Machine-learning estimates, not calculations

Im-3m W (111) covered by Fm-3m Co2MnGa (110) was studied in surrogate r2SCAN+rVV10, where its W_sep equals 4.9 J m⁻². Within surrogate r2SCAN+rVV10, Pnma Sr3GeO (010) covered by Pm-3n Nb3Au (100) (remark: this method failed a lab check: work of separation) is found to have a W_sep of 2 J m⁻². Within surrogate r2SCAN+rVV10, Nb (110)/W5Si3 (101) (remark: this method has passed no lab check, and failed one on pairs that react) is found to have a W_sep of 4.4 J m⁻². Within surrogate r2SCAN+rVV10, Pm-3m Ni3Ge (110) covered by Fm-3m Fe3Al (110) is found to have a W_sep of 4.5 J m⁻². Within surrogate r2SCAN+rVV10, Pmn21 AgCu2PS4(010) on I4/mcm RbN3(100) is found to have a W_sep of 0.4 J m⁻². Within surrogate r2SCAN+rVV10, P21/c SrNb2O6 (010) covered by Pm-3m NdCd (110) (remark: this method failed a lab check: work of separation) is found to have a W_sep of 1.6 J m⁻². Pm-3m SmRh (100) covered by I41/amd YSi2 (001) was studied in surrogate r2SCAN+rVV10, where its W_sep equals 4.1 J m⁻². Pm-3m MgPd (100) covered by Cmcm CaAg (010) was studied in surrogate r2SCAN+rVV10, where its W_sep equals 2.6 J m⁻². Pm-3n Nb3Sn (111) covered by P63/mmc Pt2Si3 (0001) was studied in surrogate r2SCAN+rVV10, where its W_sep equals 4.5 J m⁻². Fm-3m Cu(100) on Pna21 ZnGeN2(010) was studied in surrogate r2SCAN+rVV10 (remark: this method failed a lab check: work of separation), where its W_sep equals 2.1 J m⁻². Pm-3m RuAl (110) covered by P63/mmc Hf (0001) was studied in surrogate r2SCAN+rVV10, where its W_sep equals 4.8 J m⁻².